Predictions of a model fitted to DFT (not calculations).

- Ba4Cd7Ge8P18 (P21212, No. 18), 300 K: ML-r2SCAN median mean free path of heat carriers 81 nm
- Sr2GaPaO6 (Fm-3m, No. 225), 300 K: ML-r2SCAN median mean free path of heat carriers 2.92 nm
- ZnGeAsP (Cc), at 300 K: ML-r2SCAN median mean free path of heat carriers 305 nm
- Y3FeO6 (Cmc21, No. 36), 300 K: ML-r²SCAN+U median mean free path of heat carriers 44 nm